Estimated by a model fitted to DFT

compound	theory	remark	work of separation W_sep [J m-2]
P-4m2 InGaAs2(100) [zincblende (110)] on P4/nmm NdSF(001)	estimated r2SCAN+rVV10	-	0.59
cubic Tl2PtCl6 (111) covered by rhombohedral InSe (0001)	estimated r2SCAN+rVV10	-	0.27
rhombohedral SrCN2 (11-20) covered by hexagonal PdTe (10-10)	estimated r2SCAN+rVV10	this method failed a lab check: work of separation	0.46
F-43m BN(110) on Fm-3m NaBr(110)	estimated r2SCAN+rVV10	-	0.27
trigonal Sm2O2S (0001) covered by cubic TiC (100)	estimated r2SCAN+rVV10	this method failed a lab check: work of separation	1.05
cubic Nb3Sn (110) covered by bcc K (110)	estimated r2SCAN+rVV10	-	1.16
trigonal Pd3P2S8 (0001) covered by hexagonal Tm (0001)	estimated r2SCAN+rVV10	this method failed a lab check: work of separation	2.2
hcp Er (0001) covered by rock-salt TbTe (100)	estimated r2SCAN+rVV10	-	1.7
Cmcm TaB(001) on Pm-3m PdCu3(110)	estimated r2SCAN+rVV10	-	4.42
cubic LuS (100) covered by CsCl-type ThTe (110)	estimated r2SCAN+rVV10	-	1.5
cubic YB6 (110) covered by orthorhombic CaAg (001)	estimated r2SCAN+rVV10	-	2.56
trigonal BaMg2As2 (0001) covered by tetragonal HfH2 (101)	estimated r2SCAN+rVV10	this method failed a lab check: work of separation	0.89